Estimated by a model fitted to DFT

Task: estimate the ML-estimated HSE06 result for Cd at the B position next to S at the N position in h-BN in P6₃/mmc, #194.
Answer: binding energy (positive if they attract) (Cd_B(-1) + S_N(+1) → Cd_B–S_N(0)) 1.78 eV

Q: What does ML-predicted HSE06 give for Cd at the Al position next to Si at the Al position in aluminum nitride (AlN)?
A: The binding energy (positive if they attract) (Cd_Al(-1) + Si_Al(+1) → Cd_Al–Si_Al(0)) is 0.68 eV.

Task: estimate the surrogate HSE06 result for Cu at the Sr position next to interstitial Co in antiferrodistortive SrTiO₃.
Answer: binding energy (positive if they attract) (between neutral defects) 3.03 eV

Task: estimate the ML-predicted HSE06 result for Cd at the Y position next to Sc at the Y position in cubic Y₂O₃ in Ia3̄, #206.
Answer: binding energy (positive if they attract) (Cd_Y(0) + Sc_Y(0) → Cd_Y–Sc_Y(0)) 0.24 eV

Q: What does ML-HSE06 give for Zr on In's site next to interstitial K in bixbyite In2O3 in Ia-3?
A: The binding energy (positive if they attract) (Fermi level at the conduction band's bottom) is -0.3 eV.

Q: What does ML-estimated HSE06 give for Se at the O position next to Te at the O position in alpha-quartz SiO₂?
A: The binding energy (positive if they attract) (Se_O(+1) + Te_O(+2) → Se_O–Te_O(+3)) is 0.4 eV.

Q: What does ML-estimated HSE06 give for Ta at the Al position next to Ta at the Al position in θ-Al₂O₃ in C2/m, #12?
A: The binding energy (positive if they attract) (Ta_Al(+2) + Ta_Al(+2) → Ta_Al–Ta_Al(+4)) is -1.73 eV.

Q: What does ML-HSE06 give for Lu at the Hf position next to interstitial N in hafnium oxide (HfO₂) in Pca2₁, #29?
A: The binding energy (positive if they attract) (Lu_Hf(-1) + N_i(+3) → Lu_Hf–N_i(+2)) is 0.87 eV.

Task: estimate the ML-predicted HSE06 result for K on La's site next to Ti on La's site in hexagonal La2O3 in P-3m1.
Answer: binding energy (positive if they attract) (between neutral defects) 3.27 eV

Task: estimate the ML-HSE06 result for substitutional Bi next to substitutional Mg in cubic diamond (C).
Answer: binding energy (positive if they attract) (between neutral defects) 6.17 eV

Q: What does ML-predicted HSE06 give for C at the Ga position next to Ca at the Ga position in beta-Ga₂O₃ in C2/m, #12?
A: The binding energy (positive if they attract) (C_Ga(+1) + Ca_Ga(0) → C_Ga–Ca_Ga(+1)) is 1.22 eV.

Task: estimate the ML-predicted HSE06 result for Na on Sn's site next to P on O's site in alpha-SnO in P4/nmm.
Answer: binding energy (positive if they attract) (Na_Sn(-1) + P_O(-1) + h⁺ → Na_Sn–P_O(-1)) 0.18 eV